Values estimated by a neural network (not first-principles results)

AlAs0.8125Sb0.1875/AlAs on GaAs(001) / ML-HSE06 with spin–orbit coupling (remark: this method failed a lab check) / hole barrier from AlAs0.8125Sb0.1875 into AlAs 0.41 eV
interface of In0.5Al0.5As with GaAs, strained to Zn0.75Cd0.25Se (001) / ML-HSE06 with spin–orbit coupling (remark: this method failed a lab check) / hole barrier from In0.5Al0.5As into GaAs -0.27 eV
Mg0.125Zn0.875O/GaN on GaN(10−10) / ML-HSE06 with spin–orbit coupling (remark: this method failed a lab check) / hole barrier from Mg0.125Zn0.875O into GaN -0.04 eV
interface of In0.625Al0.375As0.4375P0.5625 with InAs0.3125P0.6875, strained to In0.375Al0.625As (001) / ML-HSE06 with spin–orbit coupling (remark: this method failed a lab check) / hole barrier from In0.625Al0.375As0.4375P0.5625 into InAs0.3125P0.6875 -0.22 eV
interface of In0.125Ga0.875Sb with In0.625Ga0.375As0.5Sb0.5, strained to In0.625Al0.375As (001) / ML-HSE06 with spin–orbit coupling (remark: this method failed a lab check) / hole barrier from In0.125Ga0.875Sb into In0.625Ga0.375As0.5Sb0.5 0.29 eV
interface of CdS0.0625Se0.9375 with AlSb, strained to GaSb (001) / ML-HSE06 with spin–orbit coupling (remark: this method failed a lab check) / hole barrier from CdS0.0625Se0.9375 into AlSb -1.18 eV
Si0.0625Ge0.875Sn0.0625/GaAs on GaAs(001) / ML-HSE06 with spin–orbit coupling (remark: this method failed a lab check) / hole barrier from Si0.0625Ge0.875Sn0.0625 into GaAs 0.66 eV
interface of Hg0.125Zn0.875Te with Cd0.8125Mg0.1875S0.5625Se0.4375, strained to InP (001) / ML-HSE06 with spin–orbit coupling (remark: this method failed a lab check) / hole barrier from Hg0.125Zn0.875Te into Cd0.8125Mg0.1875S0.5625Se0.4375 1.48 eV